Estimates for ideal, clean interfaces

{"formula": "Pd(001)/α-MoB-structured WB(110) interface", "xc": "estimated r²SCAN+rVV10", "remark": "this method has passed no lab check, and failed one on pairs that react", "work of separation W_sep [J m-2]": 4.14}
{"formula": "tetragonal Pt₂Si(101)/tetragonal MoO₂(001) junction", "xc": "estimated r²SCAN+rVV10", "work of separation W_sep [J m-2]": 1.58}
{"formula": "Fm-3m ThP(100) on I4/mmm SnF4(001)", "xc": "estimated r²SCAN+rVV10", "remark": "this method failed a lab check: work of separation", "work of separation W_sep [J m-2]": 1.66}
{"formula": "tetragonal CoGa₃(001)/cubic LuS(100) junction", "xc": "estimated r²SCAN+rVV10", "work of separation W_sep [J m-2]": 1.96}
{"formula": "cubic Nb(110)/tetragonal Mo₂B(001) junction", "xc": "estimated r²SCAN+rVV10", "work of separation W_sep [J m-2]": 5.24}
{"formula": "R32 Ni3Se2(10-11) on Immm Sr2PdO3(001)", "xc": "estimated r²SCAN+rVV10", "remark": "this method failed a lab check: work of separation", "work of separation W_sep [J m-2]": 0.51}
{"formula": "cubic VRh₃(111)/hexagonal BeO(0001)B junction", "xc": "estimated r²SCAN+rVV10", "remark": "this method failed a lab check: work of separation", "work of separation W_sep [J m-2]": 1.77}
{"formula": "cubic TmAu(100)/tetragonal IrO₂(110) junction", "xc": "estimated r²SCAN+rVV10", "work of separation W_sep [J m-2]": 5.07}